Estimates, from a fitted model

For each compound: ML-estimated characteristic Debye temperature [K]; ML-estimated highest Γ-point phonon frequency [cm⁻¹]; ML-estimated formation energy [eV/atom]; ML-estimated average atomic volume [Å³]; ML-estimated thermal conductivity [W/m·K]
HfSiTe4: 176 371 -0.59 30 1.08
CaZr2PbO6: 457 772 -3.15 13.6 1.95
LiSe2: 247 312 -0.66 21 1.65
RuSn3: 251 220 -0.18 21 6.8
CuY2Se4: 221 236 -1.60 25 1.45
GaAl2P3: 484 452 -0.70 20 27.0
CdGeN2: 460 809 -0.13 13.1 21.0
SiNi2Pt: 383 334 -0.54 11.9 5.7
Pr4MgAl3: 244 264 -0.41 27 4.00
Zr2.4Ni2Sn0.6: 315 247 -0.58 17.5 11.7
CuEuSi: 269 289 -0.55 21 9.5
SiCu4Pb: 265 340 0.01 14.6 34.2
RhCuTe2: 200 204 -0.33 21 11.9
FeP2Pd4: 255 361 -0.47 14.1 9.4
Ga0.7VFe2I0.3: 379 329 -0.23 13.7 8.4
WSe1.99Te0.01: 232 313 -0.64 20 28.3
Na6Zn2SbCl3O15: 337 1003 -1.19 13.5 1.13
Bi3Cl7Se: 156 284 -0.93 27 0.55
Ni0.0095Mo0.9905: 453 262 -0.02 15.5 138
Bi16B4Pd3 (C2/m): 127 418 0.02 25 9.3
Mo1.03Re3.97Si3: 349 442 -0.32 13.7 14.6
CaOs4Zn12: 312 283 -0.09 15.5 12.8
PrEr2Au: 159 138 -0.51 28 5.7
SmSi2C: 447 712 -0.45 15.9 18.4